# Learned estimates of DFT results for known or invented materials (not simulated directly)

We ran ML-r2SCAN+rVV10 on CuZn(110) on BaSO4(100) (baryte structure) (remark: this method failed a lab check) and found that its work of separation (WoS) is 0.4 J m⁻². We ran ML-r2SCAN+rVV10 on Cu(111)/Mo-terminated rhombohedral MoB2-type MoB2(0001) (remark: this method failed a lab check) and found that its work of separation (WoS) is 4.1 J m⁻². When Y(0001) on Ta2C(0001) (anti-CdI2 structure) is calculated with ML-r2SCAN+rVV10 (remark: this method failed a lab check), the work of separation (WoS) is 3.3 J m⁻². We ran ML-r2SCAN+rVV10 on AgMg(110) on LaB6(111) (calcium hexaboride structure) (remark: this method failed a lab check) and found that its work of separation (WoS) is 1.4 J m⁻². When Ir(111)/paratellurite-type TeO2(100) is calculated with ML-r2SCAN+rVV10 (remark: this method failed a lab check), the work of separation (WoS) is 0.9 J m⁻². When Li(110)/zircon-type ScPO4(100) is calculated with ML-r2SCAN+rVV10 (remark: this method failed a lab check), the work of separation (WoS) is 0.9 J m⁻². When Ir(001) on BeO(10−10) (wurtzite structure) is calculated with ML-r2SCAN+rVV10 (remark: this method failed a lab check), the work of separation (WoS) is 1.0 J m⁻². When CuAu(101)/Si3N4(10−10) (β-silicon nitride type) is calculated with ML-r2SCAN+rVV10 (remark: this method failed a lab check), the work of separation (WoS) is 1.7 J m⁻². We ran ML-r2SCAN+rVV10 on Fe(110)/K2NiF4-type Sr2TiO4(001) (remark: this method failed a lab check) and found that its work of separation (WoS) is 1.2 J m⁻². When Ni(001)/CrB-type VB(111) is calculated with ML-r2SCAN+rVV10 (remark: this method failed a lab check), the work of separation (WoS) is 5.1 J m⁻². When CoAl(110)/delafossite-type PtCoO2(01−12) is calculated with ML-r2SCAN+rVV10 (remark: this method failed a lab check), the work of separation (WoS) is 2.8 J m⁻². When Sc(0001)/fluorite-type CeO2(111) is calculated with ML-r2SCAN+rVV10 (remark: this method failed a lab check), the work of separation (WoS) is 3.3 J m⁻².